Hf<sub>3</sub>Ag<sub>4</sub>In<sub>4</sub>(010) surface in Immm by ML-r²SCAN -> work function φ 4.37 eV
Ta<sub>8</sub>InC<sub>4</sub>(001) surface in C2/m by ML-r²SCAN -> work function φ 4.08 eV
KHf<sub>8</sub>AlSe<sub>16</sub> in F-43m, neutral missing selenium atom (V<sub>Se</sub>), μ_Se at the Se-rich limit by ML-r²SCAN -> defect formation enthalpy ΔH<sub>f</sub> 3.60 eV
MgSe<sub>2</sub>O<sub>5</sub> in Pbcn, nitrogen substitutional on oxygen (N<sub>O</sub>) by ML-HSE06 (remark: further charges may be stable) -> (+1/0) level relative to the valence band maximum 0.45 eV
amorphous Si39Ca32B15Al14 oxide by ML-r²SCAN (remark: a learned potential made the glass) -> ε<sub>s</sub> 7.32
InAs/In<sub>x</sub>Ga<sub>1−x</sub>Sb (x = 0.4375) heterojunction on a (001) In<sub>0.625</sub>Al<sub>0.375</sub>As substrate by ML-HSE06+SOC (remark: this method failed a lab check) -> VBO (InAs − In<sub>0.4375</sub>Ga<sub>0.5625</sub>Sb) -0.85 eV
CsMnIrH6 in P6322 by ML-G0W0 with spin-orbit coupling -> estimated E<sub>g</sub> 3.83 eV
SrHf<sub>5</sub>MgRu<sub>4</sub>(103) surface in P4/mmm by ML-r²SCAN -> work function φ 3.64 eV
Ba<sub>3</sub>Nb<sub>2</sub>O<sub>8</sub>(0001) [R-3m]/MoS<sub>2</sub>(0001) [P6<sub>3</sub>/mmc] interface by ML-r2SCAN+rVV10 with HSE06 band edges -> VBO (Ba<sub>3</sub>Nb<sub>2</sub>O<sub>8</sub> − MoS<sub>2</sub>) -0.16 eV
Pnma Co2Si(001) on Pn-3m Cu2O(110) by ML-r2SCAN+rVV10 (remark: this method failed a lab check) -> separation work 2.51 J m⁻²
MgCN<sub>2</sub>(100) surface in Cmc2<sub>1</sub> by ML-r²SCAN -> ionisation energy 5.49 eV
GeAs2O6 in P21 by ML-r2SCAN+rVV10 -> heat of formation -1.43 eV atom⁻¹
P63mc PbI2(0001) [4H polytype] on P212121 ZnO2H2(001) by ML-r2SCAN+rVV10 with HSE06 band edges -> VBO (PbI<sub>2</sub> − ZnO<sub>2</sub>H<sub>2</sub>) 0.88 eV
Ni<sub>3</sub>RuSi<sub>2</sub> in Pmc2<sub>1</sub> by ML-r²SCAN -> bulk resistivity at room temperature 41.9 uOhm cm
Te5S2O16 in Cmme, F on O's site by ML-r2SCAN+rVV10 with HSE06 band edges (remark: further charges may be stable) -> (+1/0) level relative to the valence band maximum 2.89 eV
Si2Se3S in C2 by ML-r²SCAN -> direction-averaged phonon thermal conductivity of the isotopically pure crystal at room temperature from the Boltzmann transport equation with r2SCAN 7.1 W/m-K
CuAlO<sub>2</sub>(01-12) [R-3m]/AlInN<sub>2</sub>(010) [Pmc2<sub>1</sub>] [wurtzite (10-10)] interface, coincidence cell 3 by ML-r2SCAN+rVV10 with HSE06 band edges -> VBO (CuAlO<sub>2</sub> − AlInN<sub>2</sub>) 0.35 eV
Ba4Hf3O10 in I4/mmm, (101) surface by ML-r2SCAN+rVV10 -> surface energy γ 1.37 J m⁻²
Cs<sub>2</sub>NaCrH<sub>6</sub> in P-3m1 by ML-r²SCAN -> estimated E<sub>g</sub> 3.22 eV
Bi<sub>2</sub>O<sub>2</sub>S(001) surface in I4/mmm, from the bulk band edges by ML-HSE06 -> ionisation energy 5.92 eV
ErTi<sub>2</sub>Al<sub>4</sub>(011) surface in Pmmn by ML-r²SCAN -> surface energy γ 1.66 J m⁻²
YGaO<sub>3</sub>/PbSn<sub>x</sub>Ti<sub>1−x</sub>O<sub>3</sub> (x = 0.5) heterojunction on a (001) LaAl<sub>0.25</sub>Sc<sub>0.75</sub>O<sub>3</sub> substrate by an ML model of a dielectric-dependent hybrid+SOC (remark: this method failed a lab check) -> CBO (PbSn<sub>0.5</sub>Ti<sub>0.5</sub>O<sub>3</sub> − YGaO<sub>3</sub>) -1.47 eV
Ta<sub>2</sub>AuC in R-3m by ML-PBEsol -> compression modulus 232 GPa
ScSn<sub>3</sub>(0001) surface in P6<sub>3</sub>/mmc by ML-r²SCAN -> work function φ 4.12 eV